* FeB-structured ZrSi(210)/Co(0001) interface: ML-r2SCAN+rVV10 (remark: this method failed a lab check) ideal work of separation (W<sub>sep</sub>) 3.51 J/m^2